According to an ML model of the study of adsorption in HSE06+D4 (starting from r2SCAN's structures), the (0 1 0) face of NbTiBC [Cmcm] has an adsorption energy of H by HSE06+D4 of -0.84 eV.